Neural-network predictions (not calculations)

ML-r2SCAN+rVV10 with HSE06 band edges run on film of Dy (10-11) (P6_3/mmc) on AlN (10-10) (P6_3mc) (remark: this method failed a lab check; 4f levels left out) finished: Schottky barrier Φ_n = 2.29 eV
ML-r2SCAN+rVV10 with HSE06 band edges run on film of AuZn (111) (Pm-3m) on Mg2Si (111) (Fm-3m) (remark: this method failed a lab check) finished: Schottky barrier Φ_n = 0.12 eV
ML-r2SCAN+rVV10 with HSE06 band edges run on P42/mnm CrO2(100) on P-3m1 CaMg2As2(0001), fit 2 (remark: this method failed a lab check) finished: Schottky barrier Φ_n = 1.82 eV
ML-r2SCAN+rVV10 with HSE06 band edges run on film of TiAl (110) (P4/mmm) on Ba2ZrO4 (001) (I4/mmm) (remark: this method failed a lab check) finished: Schottky barrier Φ_n = 0.35 eV
ML-r2SCAN+rVV10 with HSE06 band edges run on film of AlB2 (0001) (P6/mmm) on AlInN2 (110) (Pmc2_1) [wurtzite (10-10)] (remark: this method failed a lab check) finished: Schottky barrier Φ_n = 0.11 eV
ML-r2SCAN+rVV10 with HSE06 band edges run on film of Ti3Al (0001) (P6_3/mmc) on AlSb (110) (F-43m) (remark: this method failed a lab check) finished: Schottky barrier Φ_n = 0.80 eV
ML-r2SCAN+rVV10 with HSE06 band edges run on film of RhTe (10-10) (P6_3/mmc) on Sr3Ti2O7 (001) (I4/mmm) (remark: this method failed a lab check) finished: Schottky barrier Φ_n = 2.52 eV
ML-r2SCAN+rVV10 with HSE06 band edges run on film of NbO (100) (Pm-3m) on SiGe (110) (F-43m) (remark: this method failed a lab check) finished: Schottky barrier Φ_n = 0.98 eV
ML-r2SCAN+rVV10 with HSE06 band edges run on film of NbP (103) (I4_1md) on CaSnO3 (0001) (R-3) (remark: this method failed a lab check) finished: Schottky barrier Φ_n = 2.36 eV
ML-r2SCAN+rVV10 with HSE06 band edges run on film of PdAs2 (110) (Pa-3) on 4H SiC (0001)A (remark: this method failed a lab check) finished: Schottky barrier Φ_n = 1.59 eV
ML-r2SCAN+rVV10 with HSE06 band edges run on P21/m ZrTe3(001) on P42/mnm SnO2(100) (remark: this method failed a lab check) finished: Schottky barrier Φ_n = -0.23 eV
ML-r2SCAN+rVV10 with HSE06 band edges run on film of Cu (111) (Fm-3m) on Li2S (110) (Fm-3m) (remark: this method failed a lab check) finished: Schottky barrier Φ_n = 1.46 eV